Machine-learning estimates, not calculations

## Pm-3n Mo3Si(100) on Fm-3m Ir(100)
surrogate r2SCAN+rVV10 results
work of separation: 5.41 J/m²

## Sn(100)/MgWO$_4$($\bar{1}$11) stack
surrogate r2SCAN+rVV10 results
remark: this method failed a lab check: a work of adhesion's change between two substrates
work of separation: 0.37 J/m²

## Pnma HfSi(001) on Im-3m Li(110)
surrogate r2SCAN+rVV10 results
work of separation: 1.83 J/m²

## P21/m Pt6Si5(001) on F-43m BN(110)
surrogate r2SCAN+rVV10 results
remark: this method failed a lab check: work of separation
work of separation: 1.26 J/m²